Machine-learning estimates, not calculations

ML-estimated r2SCAN run on InP (space group F-43m), migration of interstitial Be, zinc-blende, charge 0 finished: migration barrier = 0.96 eV
ML-estimated HSE06 run on 4H-SiC, Cl on the Si site paired with a Si vacancy [+1] finished: migration energy = 5.88 eV
estimated HSE06 run on GeO2 (space group P42/mnm), W_i(+2), rutile finished: migration enthalpy = 2.14 eV
ML-estimated r2SCAN run on hexagonal La2O3, interstitially diffusing Br carrying total charge +3 finished: migration barrier = 1.57 eV
ML-estimated r2SCAN run on BN (space group F-43m), diffusing Br interstitials in the -1 charge state, zinc-blende finished: migration barrier = 1.66 eV
ML-r2SCAN run on Ag (space group Fm-3m), Mg on Ag moving with a neighbouring V_Ag, fcc finished: migration barrier = 0.59 eV
ML-estimated r2SCAN run on zinc-blende ZnTe, Te-site I with an adjacent Te vacancy, q = +2 finished: migration barrier = 1.79 eV
surrogate r2SCAN run on MgO (space group Fm-3m), Cl interstitial, q = +1, rock-salt finished: migration energy = 1.47 eV
ML-predicted HSE06 run on GaN (space group P63mc), O(i) in charge state +2, wurtzite finished: migration barrier = 2.42 eV
surrogate r2SCAN run on hcp Ru, P on the Ru site paired with a Ru vacancy finished: diffusion barrier = 1.77 eV
ML-predicted r2SCAN run on WC-type TaN, vacancy-assisted Ba on Ta sites (with V_Ta) finished: migration barrier = 4.24 eV
surrogate HSE06 run on Y3Al5O12, diffusing C interstitials with charge -2, garnet finished: migration enthalpy = 1.62 eV
ML-estimated HSE06 run on YF3, diffusing B interstitials in the +3 charge state, orthorhombic finished: energy barrier for diffusion (excluding formation) = 1.04 eV
ML-r2SCAN run on ZnSe, Ru on interstitial sites in charge state +4, zinc-blende finished: energy barrier for diffusion (excluding formation) = 1.38 eV
estimated r2SCAN run on HfSiO4 (space group I41/amd), interstitial tellurium diffusion, zircon-type, charge +2 finished: migration enthalpy = 0.94 eV
ML-predicted r2SCAN run on ZrN (space group Fm-3m), N-site Pd with an adjacent N vacancy, rock-salt finished: long-range migration barrier = 3.49 eV
ML-predicted HSE06 run on HfO2 (space group P21/c), vacancy-mediated N diffusion, monoclinic, on O's site, paired with a vacancy of O, charge +1 finished: migration energy = 2.31 eV
ML-predicted r2SCAN run on In2O3 (space group Ia-3), Ga migration by the vacancy mechanism, bixbyite, on In's site, paired with a vacancy of In, charge -3 finished: migration barrier = 2.13 eV
ML-r2SCAN run on fluorite CaF2, vacancy-assisted Ta on Ca sites (with V_Ca) in charge state +1 finished: migration barrier = 3.06 eV
ML-estimated r2SCAN run on bcc Nb, Al substituting Nb and migrating via a Nb vacancy finished: migration energy = 1 eV
estimated HSE06 run on rhombohedral YOF, diffusing Br interstitials in charge state +1 finished: migration enthalpy = 1.25 eV
ML-r2SCAN run on tetragonal ZrO2, interstitially diffusing Sb in the -1 charge state finished: migration enthalpy = 0.92 eV
ML-r2SCAN run on Ge, -2 state of substitutional Pd on the Ge sublattice diffusing with a Ge vacancy, diamond-cubic finished: migration barrier = 1.12 eV
estimated HSE06 run on WSe2 (space group P63/mmc), 0 state of Hf in interstitial configuration, bulk 2H finished: migration barrier = 1.68 eV